Within ML-DFT-r2SCAN, rhombohedral La2 N1 V1 in #166 is found to have a reflectance (650 nm) of 56.4 %.

Within ML-DFT-r2SCAN, tetragonal Ba1 Ga4 Ge3 Ni5 in #129 is found to have a reflectance (650 nm) of 57.0 %.

cubic Co4 Pt1 Zr1 in #216 was studied in ML-DFT-r2SCAN, where its reflectance (650 nm) equals 59.5 %.

Within ML-DFT-r2SCAN, tetragonal Ba4 Ga3 Mg9 Si1 Sr3 in #129 is found to have a reflectance (650 nm) of 55.5 %.

Co3P in Pm-3n was studied in ML-DFT-r2SCAN, where its reflectance (650 nm) equals 60.8 %.

tetragonal In1 Sc1 Sn2 in #123 was studied in ML-DFT-r2SCAN, where its reflectance (650 nm) equals 71.5 %.

orthorhombic Cr3 Mn4 S14 Te2 in #21 was studied in ML-r2SCAN+rVV10, where its reflectance (650 nm) equals 36.0 %.

Within ML-DFT-r2SCAN, cubic Al1 Mg3 N1 in #221 is found to have a reflectance (650 nm) of 69.6 %.

Sc6ZnCu51Ni in P1 was studied in ML-DFT-r2SCAN, where its reflectance (650 nm) equals 66.7 %.

Mn3Ga in Pmmm was studied in ML-DFT-r2SCAN, where its reflectance (650 nm) equals 52.5 %.

Within ML-DFT-r2SCAN, tetragonal Ge1 Mg4 Rh5 in #123 is found to have a reflectance (650 nm) of 57.0 %.

rhombohedral Ag1 Mg1 Ni1 Sr1 in #160 was studied in ML-DFT-r2SCAN, where its reflectance (650 nm) equals 59.8 %.